Estimates from a network trained on simulations for known or invented materials (not calculations):

According to ML-r²SCAN with HSE06 band edges, CoAl in contact with 4H-SiC (0001) (remark: this method failed a lab check) has an electron barrier height of 1.36 eV.

At the ML-r²SCAN with HSE06's shift level, non-crystalline Zr₁₉.₂Ti₁₂.₁La₂.₄O₆₆.₃ (remark: a learned potential made the glass; this method failed a lab check) shows a predicted optical band gap E_g from the Tauc plot of 4.36 eV.

According to ML-DD-RSH-CAM, antisite Ge on the Sn sublattice in SnGeAs₂ in I4̄2d (remark: further charges may be stable) has a (+/0) charge transition level above the VBM of 0.01 eV.

According to ML-r2SCAN, a largely disordered AgZr gate electrode on a-HfO₂ (remark: a learned potential made the glass; this method failed a lab check) has an effective metal work function of 3.56 eV.

According to ML-HSE06+SOC, the Si–Ge₀.₀₉₃₇₅Si₀.₉₀₆₂₅ heterointerface on a (001) Si substrate (remark: this method failed a lab check) has an E_c(Si₀.₉₀₆₂₅Ge₀.₀₉₃₇₅) - E_c(Si) of 0.03 eV.

At the ML-r2SCAN level, Zn and Zr on each other's sites in Zr6Zn8Ni in Amm2 (charge: 0) shows a formation energy of a close antisite pair of 1.30 eV.

At the ML-r²SCAN+rVV10 level, Fd-3m LaRh2(111) on P-3m1 Ta2C(01-11) (remark: this method failed a lab check) shows a work of separation of 3.20 J/m2.

According to ML-r²SCAN+rVV10, the FeCo₄Ni₄(101̄0) surface in P3̄m1 has a work function φ of 4.75 eV.

According to ML-r²SCAN+rVV10 with HSE06 band edges, WSe₂ monolayer on a Sc (0001) electrode (remark: this method failed a lab check) has an electron barrier height of 0.69 eV.

At the ML-r2SCAN level, Ru3Os on amorphous HfO2 (remark: a learned potential made the glass; this method failed a lab check) shows an effective metal work function of 4.38 eV.

At the ML-r2SCAN level, amorphous Zr74B14Mo12 (remark: a learned potential made the glass) shows a gravimetric density of 6.71 g cm⁻³.

According to ML-r²SCAN+rVV10 with HSE06 band edges, I41/a SrAu2O4(110) on Fd-3m Ge(111), fit 2 has an E_v(SrAu₂O₄) - E_v(Ge) of -1.94 eV.